A fitted model's guesses for materials that may not exist (not calculations)

ML-r²SCAN+rVV10 run on film of platinum diarsenide (100) on c-BN(110) finished: minimum atom–atom distance between film and substrate = 2.13 angstrom
ML-r²SCAN+rVV10 run on P-3m1 SrMg2Sb2(10-11) on P-3m1 BaMg2Bi2(0001) finished: minimum atom–atom distance between film and substrate = 2.87 angstrom
ML-r²SCAN+rVV10 run on film of YZn(110) on magnesium selenide (100) finished: minimum atom–atom distance between film and substrate = 2.79 angstrom
ML-r²SCAN+rVV10 run on film of lead sesquioxide (100) on barium zirconate (100) finished: minimum atom–atom distance between film and substrate = 2.14 angstrom
ML-r²SCAN+rVV10 run on film of tungsten ditelluride (001) on silicon(110), coincidence cell 2 finished: minimum atom–atom distance between film and substrate = 2.88 angstrom
ML-r²SCAN+rVV10 run on Pm-3m Ba3SnO(100) on C2/m Al2O3(100) finished: minimum atom–atom distance between film and substrate = 2.49 angstrom
ML-r²SCAN+rVV10 run on film of Sc4C3(110) on Lu2WO6(001) finished: minimum atom–atom distance between film and substrate = 1.97 angstrom
ML-r²SCAN+rVV10 run on film of holmium monosulfide (100) on calcium iodide (0001) finished: minimum atom–atom distance between film and substrate = 3.41 angstrom
ML-r²SCAN+rVV10 run on film of vanadium dihydride (111) on V3B2(110), coincidence cell 3 finished: minimum atom–atom distance between film and substrate = 1.63 angstrom
ML-r²SCAN+rVV10 run on film of beryllium(0001) on Ti2AlN(0001), coincidence cell 2 finished: minimum atom–atom distance between film and substrate = 2.35 angstrom
ML-r²SCAN+rVV10 run on Aem2 Ta3S2(010) on P4/nmm PbClF(001) finished: minimum atom–atom distance between film and substrate = 3.29 angstrom
ML-r²SCAN+rVV10 run on Im-3m Nb(100) on F-43m BN(110) finished: minimum atom–atom distance between film and substrate = 2.09 angstrom
ML-r²SCAN+rVV10 run on Im-3m Cr(100) on I4/mmm NbPd3(001) finished: minimum atom–atom distance between film and substrate = 2.53 angstrom
ML-r²SCAN+rVV10 run on film of dicalcium silicide (100) on silicon ditelluride (01-11) finished: minimum atom–atom distance between film and substrate = 2.52 angstrom
ML-r²SCAN+rVV10 run on film of Ti2AlN(0001) on LiAlGe(110) finished: minimum atom–atom distance between film and substrate = 2.58 angstrom
ML-r²SCAN+rVV10 run on Pnma CaTiO3(100) on Fm-3m CeO2(110) finished: minimum atom–atom distance between film and substrate = 2.26 angstrom
ML-r²SCAN+rVV10 run on film of ZrRu(110) on silicon triboride (110) finished: minimum atom–atom distance between film and substrate = 2.14 angstrom
ML-r²SCAN+rVV10 run on film of aluminum(111) on platinum digermanide (101) finished: minimum atom–atom distance between film and substrate = 2.48 angstrom
ML-r²SCAN+rVV10 run on film of RbTmS2(10-14) on Sr3Ti2O7(001) finished: minimum atom–atom distance between film and substrate = 2.21 angstrom
ML-r²SCAN+rVV10 run on film of rubidium selenide (111) on hexagonal cadmium sulfide (11-20) finished: minimum atom–atom distance between film and substrate = 2.68 angstrom
ML-r²SCAN+rVV10 run on Fm-3m BaSe(100) on P63/mmc BaAgP(0001) finished: minimum atom–atom distance between film and substrate = 3.22 angstrom
ML-r²SCAN+rVV10 run on film of HgIn(01-12) on beryllium oxide (11-20) finished: minimum atom–atom distance between film and substrate = 2.78 angstrom
ML-r²SCAN+rVV10 run on film of YPt3(110) on MgRh2O4(100) finished: minimum atom–atom distance between film and substrate = 2.06 angstrom
ML-r²SCAN+rVV10 run on film of hafnium(0001) on copper monotelluride (001) finished: minimum atom–atom distance between film and substrate = 2.81 angstrom